Rough figures, taken from calculations and perturbed at random.

For reference, the approximate PBE0 metastable transition level above valence band (-2/-3) for a C–La defect pair (C_O–La_Zr) in HfO4Zr (Pc, modeled as an ordered alloy) is 4.27 eV.
Approximate HSE predicts the metastable transition level above valence band (+2/+1) for an Al–F defect pair (Al_Ga–F_N) in alpha-GaN to be about 2.65 eV.
For N on O's site next to Ti on Hf's site in monoclinic HfO2 (P21/c), the metastable transition level above valence band (+2/+1) expected from approximate r²SCAN is 0.88 eV.
Using approximate HSE, we find that the metastable transition level above valence band (-1/-2) for a C–C defect pair (C_O–C_O) in monoclinic O2Zr (remark: a level of C_O–C_O may be missing) is 3.55 eV.
In approximate HSE, the metastable transition level above valence band (0/-1) associated with Si incorporated on the Sc sublattice (Si_Sc) in cubic O3Sc2 is about 5.0 eV.
With approximate r²SCAN, the metastable transition level above valence band (+1/0) for Mg on Cu's site next to Mg on Cu's site in Cu2O (Pn-3m) (remark: the host may rearrange around Mg_Cu–Mg_Cu(0)) is -0.1 eV.
For C on Al's site next to interstitial O in alpha-Al2O3 (R-3c), the approximate r²SCAN metastable transition level above valence band (-1/-2) is 5.7 eV.
The approximate r²SCAN metastable transition level above valence band (+4/+3) for a Li–S defect pair (Li_Ga–S_O) in monoclinic Ga2O3 (remark: Li_Ga–S_O(+4) has rearranged away from the named sites) is 2.1 eV.
The approximate r²SCAN prediction for the metastable transition level above valence band (+1/0) of F on O's site next to F on O's site in α-quartz SiO2 (P3221) is about 1.58 eV.
As for P on Si's site next to interstitial H in diamond cubic Si (Fd-3m), the metastable transition level above valence band (+2/+1) with approximate HSE comes out at about 0.6 eV.
Within the approximate r²SCAN approximation, the metastable transition level above valence band (-1/-2) for a Ca–Si defect pair (Ca_Al–Si_Al) in α-Al2O3 (R-3c) takes the value 6.13 eV.
For a La–N defect pair (La_Hf–N_O) in ferroelectric orthorhombic HfO2, the approximate HSE metastable transition level above valence band (-1/-2) is about 2.7 eV.
Entry for P on Si's site next to a vacancy of N in β-Si3N4 (P63/m) (remark: P_Si–v_N can rearrange into a lower defect): approximate HSE metastable transition level above valence band (-1/-2) = 4.73 eV.
Within the approximate HSE approximation, the metastable transition level above valence band (+3/+2) for a B–Sc defect pair (B_C–Sc_Si) in 4H-CSi (remark: B_C–Sc_Si(+3) can rearrange into a lower defect; B_C–Sc_Si(+3) has rearranged away from the named sites; B_C–Sc_Si can rearrange into a lower defect) takes the value about -0.25 eV.
Approximate PBE0 | an Al–Al defect pair (Al_La–Al_La) in hexagonal La2O3 | metastable transition level above valence band (0/-1) | about 5.91 eV
The metastable transition level above valence band (-1/-2) for a B–vacancy defect pair (B_Si–V_N) in β-N4Si3 (remark: B_Si–v_N(-2) has rearranged away from the named sites), according to approximate r²SCAN, is about 3.9 eV.
This section concerns Hf vacancy in HfSiO4 (I41/amd), whose metastable transition level above valence band (-1/-2) in approximate r²SCAN is 0.6 eV.
